Approximate values from a learned model for possibly hypothetical materials.

Sn3SiO [Cmcm] / ML-DFT (PBEsol) / resistivity at 300 K: 39.4 μΩ cm
Au₃Zn₅ [Cmmm] / ML-r2SCAN meta-GGA / resistivity at 300 K: 8.8 μΩ cm
tantalum diphosphide [C2/m] / ML-PBEsol + spin-orbit coupling / resistivity at 300 K: 45.5 μΩ cm
Sc₂AuB₆ [Pbam] / ML-DFT (PBEsol) / resistivity at 300 K: 28.0 μΩ cm
Pa₃Cu₅Sn₇Ge₄ [P1] / ML-r2SCAN meta-GGA / resistivity at 300 K: 63 μΩ cm
Pd2TiIn [Fm-3m] / ML-r2SCAN meta-GGA / resistivity at 300 K: 92 μΩ cm
LuGa4NiAgBi [R-3m] / ML-PBEsol + spin-orbit coupling / resistivity at 300 K: 26.2 μΩ cm
LaSr₂As₂Ge₂ [Immm] / ML-r2SCAN meta-GGA / resistivity at 300 K: 62 μΩ cm